Within ML-DFT-r2SCAN, PbNd3Sn3TaO14 (P3121, No. 152) (remark: 4f levels left out) is found to have an estimated least direct gap of 3.30 eV. Within ML-r2SCAN+rVV10, Rb2HgS2 (P-1, No. 2) is found to have an estimated least direct gap of 2.56 eV. Within ML-DFT-r2SCAN, Pr4N2Te3 (Pnma) (remark: 4f levels left out) is found to have an estimated least direct gap of 1.24 eV. Ba3Fe8Ge6Te9S10 (P-1, No. 2) was studied in ML-DFT-HSE06, where its estimated least direct gap equals 1.56 eV. GdYSeO6 (P3) was studied in ML-DFT-r2SCAN, where its estimated least direct gap equals 3.13 eV. C10H8N8Pt (C2/c, No. 15) was studied in ML-DFT-HSE06, where its estimated least direct gap equals 2.88 eV. AcBO3 (P213) was studied in ML-DFT-r2SCAN, where its estimated least direct gap equals 5.39 eV. Hf2Be3Cd4Sn2N10 (I-4, No. 82) was studied in ML-DFT-HSE06, where its estimated least direct gap equals 2.17 eV. Cu4NiSi2Se7 (P1, No. 1) was studied in ML-DFT-HSE06, where its estimated least direct gap equals 1.17 eV. K3RbV2O7 (C2/m, No. 12) was studied in ML-DFT-r2SCAN, where its estimated least direct gap equals 3.92 eV. Within ML-DFT-HSE06, SrCuScTeSe2 (Cmcm) is found to have an estimated least direct gap of 1.18 eV. Within ML-DFT-HSE06, TlHgSbF6 (Cm, No. 8) is found to have an estimated least direct gap of 4.17 eV.